Estimates for ideal, clean interfaces

Crystal, Theory, Remark, Result
I41/amd Sn(101) on R-3 CrI3(0001), ML-estimated r2SCAN+rVV10, this method failed a lab check: work of separation, work per unit area to separate the interface into two free surfaces 0.41 J m-2
Immm CsO(011) on I4/mmm Ba2ZrO4(001), ML-estimated r2SCAN+rVV10, -, work per unit area to separate the interface into two free surfaces 0.2 J m-2
film of ZrPtGe(100) on Zr₃Ge(100), ML-estimated r2SCAN+rVV10, -, work per unit area to separate the interface into two free surfaces 3.49 J m-2
Im-3m Ta(111) on P4mm BaTiO3(100), ML-estimated r2SCAN+rVV10, this method failed a lab check: work of separation, work per unit area to separate the interface into two free surfaces 2.99 J m-2
film of Cu₂CdSnS₄(001) on Ge(100), ML-estimated r2SCAN+rVV10, -, work per unit area to separate the interface into two free surfaces 0.74 J m-2
film of AlB2-type YSi₂(101̄1) on Co₂AlSi₂(011̄1), ML-estimated r2SCAN+rVV10, -, work per unit area to separate the interface into two free surfaces 2.12 J m-2
LaInO₃(100)–Ba(110) interface, ML-estimated r2SCAN+rVV10, this method failed a lab check: a work of adhesion's change between two substrates, reversible work per unit area to separate the interface into two free surfaces 1.84 J m-2
I41/amd YSi2(001) on Fm-3m Rh2P(110), ML-estimated r2SCAN+rVV10, -, work per unit area to separate the interface into two free surfaces 3.2 J m-2
Cmcm FeAl6(001) on C2/m In2Ge2O7(010), ML-estimated r2SCAN+rVV10, this method failed a lab check: work of separation, work per unit area to separate the interface into two free surfaces 2.53 J m-2
film of FePd(001) on CoSi₂(111), ML-estimated r2SCAN+rVV10, -, work per unit area to separate the interface into two free surfaces 4.51 J m-2
film of ZrMo₂(110) on VTc(110), ML-estimated r2SCAN+rVV10, -, work per unit area to separate the interface into two free surfaces 5.09 J m-2
Zr(0001) on HfO2(−111) (baddeleyite structure), ML-estimated r2SCAN+rVV10, this method failed a lab check: a work of adhesion's change between two substrates, reversible work per unit area to separate the interface into two free surfaces 2.3 J m-2